To the reader: each result here is what a machine-learned model estimates the named functional would give, not a calculation or measurement. Some random noise has been added.

Estimated HSE06 | the Cu_i–Ni_Ge complex in quartz-type germanium oxide | pairing energy (neutral pair from neutral constituents, positive means attraction) | about 4.4 eV
Evaluating the best-site segregation energy for the Na interstitial at the silicon (111) face beneath a layer of tungsten digermanide (MoSi2 type) (remark: an idealized interface) with estimated r2SCAN gives about -0.4 eV.
Checked the estimated r2SCAN+rVV10 relaxed work of separation (cost per unit area of detaching the film, with the impurity on the more favourable face) for Al₃Sc (111) deposited over B at a dose of 6.3e14 cm^-2 on Sn-terminated zirconium tin carbide (0001) (remark: this method has passed no lab check, and failed one on pairs that react) and got 1.7 J m-2.
Method: estimated HSE06; property: binding energy (positive if they attract) (between neutral defects); structure: La_Ge-Ta_Ge in α-germanium; value: about 3.0 eV.
We report the estimated HSE06 E_bind (neutral defects, energy released on pairing) for the Pt–Cu complex (Pt_Sr–Cu_i) in tetragonal SrTiO3 as 2.9 eV.
